Surrogate-model predictions

- I4/mmm indium(101) deposited on R-3m antimony telluride (0001): ML-predicted r2SCAN+rVV10 (remark: this method failed a lab check: work of separation) work of separation 0.46 J m⁻²
- P63/mmc TaS2(0001) on Fm-3m PtSn2(110): ML-predicted r2SCAN+rVV10 work of separation 0.75 J m⁻²
- P63/mcm Zr5Ge3(10-10) deposited on Pm-3m YPt3(100): ML-predicted r2SCAN+rVV10 work of separation 4.82 J m⁻²
- Pm-3m NdZn(111) deposited on I4/mmm Y2BiO2(103): ML-predicted r2SCAN+rVV10 work of separation 1.55 J m⁻²
- I4/mcm CsN3(110) on P21/m PbTi3O7(001): ML-predicted r2SCAN+rVV10 work of separation 0.28 J m⁻²
- R-3m PtCoO2(0001) deposited on Pm-3m barium stannate (100): ML-predicted r2SCAN+rVV10 (remark: this method failed a lab check: work of separation) work of separation 3.48 J m⁻²
- I-4 zinc aluminum selenide (001) deposited on I41/a strontium tungstate (001): ML-predicted r2SCAN+rVV10 work of separation 0.96 J m⁻²
- Fm-3m dysprosium dihydride (111) deposited on Pm-3m HfRu(110): ML-predicted r2SCAN+rVV10 work of separation 2.39 J m⁻²
- Pm-3m TbHg(110) deposited on C2/m indium disilicate (110): ML-predicted r2SCAN+rVV10 (remark: this method failed a lab check: work of separation) work of separation 2.64 J m⁻²
- Pm-3m ScPt(111) deposited on Pnma calcium scandate (001): ML-predicted r2SCAN+rVV10 (remark: this method failed a lab check: work of separation) work of separation 1.52 J m⁻²
- Fm-3m niobium nitride (100) deposited on I4/mmm Sr2ZnN2(001): ML-predicted r2SCAN+rVV10 (remark: this method failed a lab check: work of separation) work of separation 1.03 J m⁻²
- film of aluminum(111) on zirconia(−111) (baddeleyite structure): ML-predicted r2SCAN+rVV10 (remark: this method failed a lab check: a work of adhesion's change between two substrates) work of separation 0.97 J m⁻²